Compound  Functional  Remark  EWF [eV]
RhSc/a-Al₂O₃  ML-r2SCAN  a learned potential made the glass; this method failed a lab check  3.65